# Predictions of a model fitted to DFT for known or invented materials (not calculations)

When amorphous 44ZnO-19Ga$_2$O$_3$-21.4SnO$_2$-15.5SiO$_2$ (mol%) is calculated with ML-r2SCAN+rVV10 (remark: a learned potential made the glass), the formation energy is -1.96 eV/atom.
When amorphous Si$_{0.97}$Ge$_{0.03}$O$_{1.455}$N$_{0.364}$ is calculated with ML-r2SCAN+rVV10 (remark: a learned potential made the glass), the formation energy is -2.47 eV/atom.
When amorphous 58SnO$_2$-37ZnO-5WO$_3$ (mol%) is calculated with ML-r2SCAN+rVV10 (remark: a learned potential made the glass), the formation energy is -1.73 eV/atom.
We ran ML-r2SCAN+rVV10 on amorphous Hf42Cu35Ba23 oxide (remark: a learned potential made the glass) and found that its formation energy is -2.93 eV/atom.
We ran ML-r2SCAN+rVV10 on amorphous H$_{28}$B$_{34}$Zr$_{28}$C$_{10}$ (ρ = 2.696 g/cm³) (remark: a learned potential made the glass) and found that its formation energy is -0.18 eV/atom.
We ran ML-r2SCAN+rVV10 on amorphous Ga$_{14}$Ge$_{10}$Te$_{76}$ (remark: a learned potential made the glass) and found that its formation energy is -0.05 eV/atom.
We ran ML-r2SCAN+rVV10 on amorphous C$_{66}$Si$_{22}$N$_{12}$ (ρ = 2.592 g/cm³) (remark: a learned potential made the glass) and found that its formation energy is 0.26 eV/atom.
We ran ML-r²SCAN on amorphous Ti$_{62}$N$_{22}$Ca$_{16}$ (remark: a learned potential made the glass) and found that its formation energy is -0.60 eV/atom.